These calculated values have been blurred a little, so none is exact.

Note that the approximate HSE06 binding energy (positive if they attract) (between neutral defects) for the Al–vacancy complex (Al(Ga)–V(O)) in monoclinic Ga2O3 is 0.15 eV.
Entry for substitutional Sn on Ge or Si sites at the Si0.5Ge0.5/Si(111) interface (1.95·10¹⁴ at./cm²) (remark: the alloy is an ordered stand-in): approximate r2SCAN energy relative to the main interface site (in place of Si, in the interior of Si) = 0.0 eV.
Note that the approximate r2SCAN migration barrier (in all three dimensions) for migration of the Ge(Si)–V(Si) pair in fluorite-type NiSi2 (Fm-3m) is about 1.3 eV.
[approximate HSE06 + spin-orbit coupling] The electron barrier from the first layer into the second for the interface of GaAs with AlAs0.125P0.6875Sb0.1875, strained to GaAs (001) is -0.15 eV.
In the approximate r2SCAN with HSE06 band edges description of TiZn2 on α-Ga2O3(0001) (remark: this method failed its lab check), the hole barrier is 4.63 eV.
For reference, the approximate PBE0 binding energy (positive if they attract) (C_O(+4) + C_O(+4) → C_O–C_O(+8)) for C on O's site next to C on O's site in monoclinic ZrO2 (P21/c) (remark: C_O–C_O(+8) has rearranged away from the named sites; C_O–C_O(+8) may not be converged; the host may rearrange around C_O(+4); a level of C_O–C_O may be missing) is -0.88 eV.
Approximate r2SCAN binding energy (positive if they attract) (Ga_Ge(-1) + N_O(+4) → Ga_Ge–N_O(+3)) for the Ga–N complex (Ga(Ge)–N(O)) in tetragonal GeO2 (remark: Ga_Ge–N_O(+3) has rearranged away from the named sites; the host may rearrange around N_O(+4)): about 2.65 eV.
Approximate r2SCAN segregation energy per defect for a Σ = 7 (123) CSL boundary in iridium decorated with P in interstice 2 and N in interstice 3: -1.82 eV.
Density functional theory with approximate r2SCAN puts the segregation energy (from the interior of GaN) for In0.25Ga0.75N on GaN(0001) with F incorporated interstitially at the interface (0.95·10¹⁴ at./cm²) at about -0.6 eV.
For the lowest energy found relative to the nearest pair (charge 0, 4.04 Å apart) of the F–Y complex (F(O)–Y(Hf)) in tetragonal HfSiO4 (I41/amd), approximate r2SCAN yields 0.39 eV.
System: the F interstitial at the interface between Si0.75Ge0.25 and the Si(001) substrate (1.69·10¹⁴ at./cm²) (remark: the alloy is an ordered stand-in); functional: approximate HSE06; segregation energy (from the interior of Si): about -0.1 eV.
The value we adopt for the approximate HSE06 migration barrier (in all three dimensions) of Hf migration by the interstitial mechanism in SrTiO3 (I4/mcm, tetragonal, charge +3, unpaired electrons: 1) is about 3.21 eV.
For Ba on Hf's site next to N on O's site in monoclinic HfO2 (P21/c) (remark: Ba_Hf–N_O(0) has rearranged away from the named sites; the host may rearrange around Ba_Hf–N_O(0)), the metastable transition level below conduction band (0/-1) expected from approximate HSE06 is 3.91 eV.
